# Learned estimates of DFT results for real and hypothetical materials (not simulated directly)

Rb2UNp2S6 (C2/m); ML-r²SCAN+rVV10; bulk elastic modulus: 36.3 GPa
GaCoBi2Te2O12(11-21) surface (P3); ML-r²SCAN+rVV10; E_vac − E_VBM: 6.47 eV
rhombohedral RbLuSe2(0001) with a trigonal Er2O2Se(01-11) overlayer; ML-r²SCAN+rVV10 (remark: this method failed a lab check); work of separation (WoS): 0.20 J/m2
La3Mg4Si4 (Immm), (121) surface; ML-DFT (r2SCAN); surface energy: 0.91 J/m2
TmVCrAg2O8 (P-1), (001) surface, from the bulk band edges; ML-hybrid DFT (HSE06) (remark: 4f levels left out); E_vac − E_VBM: 7.57 eV
LaLuSe2 (R-3m), (0001) surface; ML-DFT (r2SCAN); surface energy: 1.08 J/m2
CrMo3S6(0001) surface (P6322); ML-DFT (r2SCAN); work function: 4.19 eV
amorphous La50Sb37Y13 oxide; ML-DFT (r2SCAN) (remark: a learned potential made the glass); estimated electronic gap counting tail states: 3.43 eV